Estimated by a model fitted to DFT

At the ML-predicted HSE06 level, a nearest-neighbor pair of Ta replacing a Hf atom and Si in place of one O atom in monoclinic HfO2 shows a binding energy of the pair in charge state 0 of 1.01 eV. At the ML-estimated HSE06 level, the Cl_N-In_Ga pair in wurtzite GaN shows a pair binding energy at total charge +2 of -0.05 eV. According to ML-estimated HSE06, Mg replacing an Al atom next to an extra, interstitial C atom in alpha-Al2O3 (space group R-3c) has a binding energy (positive if they attract) (Mg_Al(-1) + C_i(+2) → Mg_Al–C_i(+1)) of 1.3 eV. According to ML-predicted HSE06, As on O's site next to Si on O's site in cubic Sc2O3 has a binding energy associated with As_O(-1) + Si_O(+2) → As_O–Si_O(+1) of 2.91 eV.